Estimated by a model fitted to DFT

compound; space group; case; functional; result
crystalline InGaZnO4, with Ga and Zn ordered in rows; -; Cd on Zn's site next to Mg on In's site; ML-estimated HSE06; binding energy of the complex formed via Cd_Zn(0) + Mg_In(0) → Cd_Zn–Mg_In(0) 0.16 eV
α-quartz SiO2; -; nearest-neighbour pair of an extra Na atom between lattice sites and the As_Si substitutional defect; ML-predicted HSE06; binding energy for all-neutral constituents 4.71 eV
α-Al2O3; R-3c; Si at a site normally held by Al adjacent to Fe at a site normally held by Al; ML-HSE06; reaction energy gain for Fe_Al(-2) + Si_Al(+1) → Fe_Al–Si_Al(-1) 1.19 eV
monoclinic ZrO2; -; nearest-neighbor pair of Y on the Zr site and a Ba atom occupying a Zr site; estimated HSE06; pair binding energy for a Fermi level at mid-gap -0.25 eV